1. Al (111)/SrF2 (110) (fluorite structure) interface: ML-r2SCAN+rVV10 (remark: this method failed a lab check) work of separation 0.48 J/m²